Note: every value here is a machine-learned estimate of the named method's result; none was calculated or measured. Some random noise has been added.

Entry for the 1NN complex of Bi substituting for As with the Zn interstitial in zinc-blende GaAs: surrogate HSE06 pair stabilization energy (energy saved by combining two neutral defects into a neutral complex) = about 0.66 eV.
The surrogate HSE06 prediction for the association energy (energy released on pairing, with all species neutral) of a single Si atom replacing O next to the Si-on-O substitution in SnO (P4/nmm) is about 0.8 eV.
Result for GeO2 (P42/mnm) with the Cd_Ge substitutional defect sitting right next to P on the O sublattice, surrogate HSE06 level, neutral complex binding energy: 3.2 eV.
For the pairing energy (isolated neutral defects minus neutral pair, positive if bound) of Sr on the W sublattice as a nearest neighbour of a single Se vacancy in monolayer WSe2, surrogate HSE06 yields about 1.7 eV.
With surrogate HSE06, the binding energy (drop in energy from two distant neutral defects to one neutral pair) for a defect pair in ZnTe with Au occupying one Zn site next to the Zn monovacancy is 0.1 eV.
In the case of the nearest-neighbour pair of the Pt_i defect and the Na_i defect in ZnSe, the binding energy (separated minus paired, all defects neutral) from surrogate HSE06 is 1.2 eV.
With surrogate HSE06, the binding energy (separated minus paired, all defects neutral) for a complex of the Sr_Ga substitutional defect and Pd at an interstitial site at nearest-neighbour separation in zinc-blende GaSb is about 1.7 eV.
[surrogate HSE06] The pairing energy (isolated neutral defects minus neutral pair, positive if bound) for the first-neighbour pair formed by a single Zn atom replacing Y and the Se-on-O substitution in Y2O3 is about 1.9 eV.
If surrogate HSE06 is used for a single Cl atom replacing O adjacent to an interstitial Ag atom in bixbyite Y2O3, the resulting binding energy (cost of moving the two defects far apart, all species neutral) is about -0.5 eV.
The table lists the surrogate HSE06 binding energy (drop in energy from two distant neutral defects to one neutral pair) for a defect pair in wurtzite GaN with Au occupying one Ga site next to the Cl interstitial as 2.5 eV.
We consider Te substituting for As directly beside the F_As substitutional defect in zinc-blende AlAs (remark: all defects neutral), for which the surrogate HSE06 pair binding energy is 0.1 eV.
As for the Ag-on-Zr substitution with the O monovacancy as its nearest neighbour in zircon, ZrSiO4, the neutral-state binding energy with surrogate HSE06 comes out at 5.8 eV.
The surrogate HSE06 prediction for the neutral-state binding energy of the nearest-neighbour configuration of Te at a site normally held by O and one Pt atom in an interstitial position in La2O3 is about 0.7 eV.
Using surrogate HSE06, we find that the defect-pair binding energy (all species neutral, positive for attraction) for a complex of a vacant In site and substitutional Nb on the In site at nearest-neighbour separation in In0.5Ga0.5As, with In and Ga in alternate (001) planes (the real alloy is mostly random) is 1.0 eV.
The neutral complex binding energy for Ca at a site normally held by Mg and one Ni atom in an interstitial position side by side in MgO, according to surrogate HSE06, is about 1.16 eV.
Turning to one Zr atom in an interstitial position and P at a site normally held by S side by side in bulk 2H-WS2, the surrogate HSE06 pair stabilization energy (energy saved by combining two neutral defects into a neutral complex) amounts to 2.2 eV.
For reference, the surrogate HSE06 association energy (energy released on pairing, with all species neutral) for the nearest-neighbour pair of an extra S atom between lattice sites and Ga substituting for W in WSe2 (P63/mmc) is 1.2 eV.
Result for the nearest-neighbour pair of one P atom in place of a host O atom and an extra Ti atom between lattice sites in Y2O3, surrogate HSE06 level, pair binding strength (energy by which the neutral pair lies below its separate neutral constituents): about 4.6 eV.
